Surrogate-model predictions

Within ML-HSE06, Ta on Hf's site next to interstitial Li in baddeleyite-type HfO2 (remark: shallow levels aren't counted) is found to have a ε(+1/0) − E_V of 4.78 eV.